Cd6Ba9Ge2P14 (space group C2/m) | ML-r2SCAN+rVV10 | bulk modulus: 51.8 GPa